These calculated values have been blurred a little, so none is exact.

For the pairing energy ((F_O-N_O)^{•••••} formed from F_O^{•} + N_O^{••••}, positive means attraction) of N at the O position complexed with F at the O position (N_O–F_O) in m-zirconia (remark: F_O–N_O(+5) may not be converged), approximate HSE06 yields about -0.18 eV.
If you need the pairing energy (Fermi level in the middle of the gap, positive means attraction) for Ge at the Ga position complexed with C at the O position (Ge_Ga–C_O) in beta-gallium oxide (C2/m, monoclinic), approximate HSE06 gives -0.06 eV.
At the approximate r²SCAN level, the pairing energy ((H_i-H_i)^{••} formed from H_i^{•} + H_i^{•}, positive means attraction) for H in an interstitial position complexed with H in an interstitial position (H_i–H_i) in rutile titanium dioxide (remark: sensitive to the host's soft mode) is about -0.08 eV.
Evaluating the pairing energy ((In_Ga-V_Ga)′′ formed from In_Ga^{×} + V_Ga′′, positive means attraction) for the Ga vacancy complexed with In at the Ga position (V_Ga–In_Ga) in cubic gallium arsenide (remark: In_Ga–v_Ga can rearrange into a lower defect; v_Ga can rearrange into a lower defect) with approximate HSE06 gives about -0.02 eV.
For the B vacancy complexed with Si at the B position (V_B–Si_B) in h-boron nitride (remark: v_B can rearrange into a lower defect), the pairing energy (Fermi level in the middle of the gap, positive means attraction) expected from approximate HSE06 is about 2.1 eV.
If you need the pairing energy ((La_Hf-H_i)^{••} formed from La_Hf^{•} + H_i^{•}, positive means attraction) for La on Hf's site next to interstitial H in HfO2 (Pca21) (remark: the host may rearrange around La_Hf–H_i(+2); the host may rearrange around La_Hf(+1)), approximate HSE06 gives about -0.57 eV.
Within the approximate r²SCAN approximation, the pairing energy ((Zn_Ga-H_i)′′ formed from Zn_Ga′ + H_i′, positive means attraction) for Zn on Ga's site next to interstitial H in zinc-blende GaP (F-43m) takes the value -0.73 eV.
What does approximate HSE06 give for the pairing energy ((F_N-Fe_Ga)^{•} formed from F_N^{••} + Fe_Ga′, positive means attraction) of F on N's site next to Fe on Ga's site in wurtzite GaN (P63mc)? 1.75 eV.
For Si at the Al position complexed with O at the As position (Si_Al–O_As) in B3 aluminum arsenide, approximate HSE06 gives the pairing energy (Fermi level in the middle of the gap, positive means attraction) as about 0.57 eV.
Next is C on N's site next to O on N's site in β-Si3N4 (P63/m) (remark: C_N–O_N(-2) has rearranged away from the named sites; the host may rearrange around C_N–O_N(-2); the host may rearrange around O_N(-1)), where approximate PBE0 puts the pairing energy ((C_N-O_N)′′ formed from C_N′ + O_N′, positive means attraction) at -0.65 eV.
For reference, the approximate r²SCAN pairing energy ((Si_N-Ti_Si)^{•} formed from Si_N^{•} + Ti_Si^{×}, positive means attraction) for Ti at the Si position complexed with a Si antisite on the N site (Ti_Si–Si_N) in beta-silicon nitride is 1.03 eV.
With the approximate r²SCAN functional, the pairing energy ((Si_As-Sn_Ga)^{×} formed from Si_As′ + Sn_Ga^{•}, positive means attraction) for Si on As's site next to Sn on Ga's site in zinc-blende GaAs (F-43m) works out to 0.7 eV.
For N at the O position complexed with Mg at the Zn position (N_O–Mg_Zn) in IGZO (InGaZnO4) (P2/m, monoclinic, ordered alloy), the pairing energy ((Mg_Zn-N_O)′ formed from Mg_Zn^{×} + N_O′, positive means attraction) expected from approximate PBE0 is about -0.03 eV.
Approximate r²SCAN puts the pairing energy ((O_As-V_Al)′ formed from O_As^{•} + V_Al′′, positive means attraction) for the Al vacancy complexed with O at the As position (V_Al–O_As) in cubic aluminum arsenide (remark: v_Al can rearrange into a lower defect) at 2.32 eV.
Based on approximate HSE06, the pairing energy (Fermi level in the middle of the gap, positive means attraction) for Zn at the In position complexed with N at the O position (Zn_In–N_O) in bixbyite indium oxide (Ia-3, cubic) is estimated at 2.81 eV.
For the pairing energy (Fermi level at the host's own trapped hole's level, positive means attraction) for Be on Ga's site next to S on O's site in beta-Ga2O3 (C2/m) (remark: S_O(+4) may not be converged; the host may rearrange around S_O(+4)), the approximate HSE06 value is 0.74 eV.
The approximate PBE0 pairing energy ((As_Ge-H_i)^{••} formed from As_Ge^{•} + H_i^{•}, positive means attraction) for H in an interstitial position complexed with As at the Ge position (H_i–As_Ge) in tetragonal germanium dioxide is about -0.3 eV.
